According to ML-r2SCAN+rVV10, ScGeSe3 (space group R-3) (temperature: 300) has a mean κ_lat at room temperature with no phonon–isotope scattering (r2SCAN phonon BTE) of 6.7 W/(m K). According to ML-r2SCAN+rVV10, HgMg₂Te₃ (space group Cc, #9) has a mean κ_lat at room temperature with no phonon–isotope scattering (r2SCAN phonon BTE) of 1.18 W/(m K). According to ML-r²SCAN, C12H14O5S (space group P-1) (at 300 K) has a κL (isotopically pure) of 1.40 W/(m K). At the ML-r²SCAN level, PbSi(PO4)2 (space group C2/c) (at 300 K) shows a κL (isotopically pure) of 2.10 W/(m K). At the ML-r2SCAN+U level, NiMgP4O12 (space group C2/c) (at 300 K) shows a κL (isotopically pure) of 2.70 W/(m K). According to ML-r²SCAN, half-Heusler DyPtSb (at 300 K) has a κL (isotopically pure) of 5.4 W/(m K). At the ML-r²SCAN level, Ca₃TiO₅ (space group C2/m, #12) (at 300 K) shows a κL (isotopically pure) of 3.9 W/(m K). At the ML-r2SCAN+rVV10 level, Ca₂PbO₄ (space group Pnma, #62) shows a mean κ_lat at room temperature with no phonon–isotope scattering (r2SCAN phonon BTE) of 5.7 W/(m K). At the ML-r2SCAN+rVV10 level, Sc4SnS7 (space group P-3m1) (at 300 K) shows a κL (isotopically pure) of 2.36 W/(m K). At the ML-r²SCAN level, ZnBe₃Te₄ (space group P4̄3m, #215) (at 300 K) shows a κL (isotopically pure) of 29.3 W/(m K). According to ML-r²SCAN, CuGa₃As₂Te₂ (space group Fmm2, #42) (temperature: 300) has a mean κ_lat at room temperature with no phonon–isotope scattering (r2SCAN phonon BTE) of 12.7 W/(m K). At the ML-r2SCAN+rVV10 level, Rb4Zr2Sc2GeSe11 (space group P1) (at 300 K) shows a κL (isotopically pure) of 0.70 W/(m K). According to ML-r2SCAN+U, MgCoFe₄O₈ (space group F4̄3m, #216) (at 300 K) has a κL (isotopically pure) of 21.9 W/(m K). According to ML-r2SCAN+U+rVV10, GeSr₃O₈ (space group R3̄m, #166) (at 300 K) has a κL (isotopically pure) of 3.23 W/(m K). At the ML-r2SCAN+U level, DyCu₃Ga₄O₁₂ (space group Pnma, #62) (at 300 K) shows a κL (isotopically pure) of 5.7 W/(m K). At the ML-r2SCAN+rVV10 level, Be₁₅Fe₂Te₁₂S₅ (space group P2₁, #4) (temperature: 300) shows a mean κ_lat at room temperature with no phonon–isotope scattering (r2SCAN phonon BTE) of 16.2 W/(m K).